Surrogate-model predictions for real and hypothetical materials

Calculations on amorphous Si72Th28 oxide with ML-DFT-r2SCAN (remark: a learned potential made the glass) yield a formation energy of -3.1 eV/atom.
With ML-DFT-r2SCAN, we obtain for a-Si21.5Al8.5Ta4.1O65.9 (remark: a learned potential made the glass) a formation energy of -2.9 eV/atom.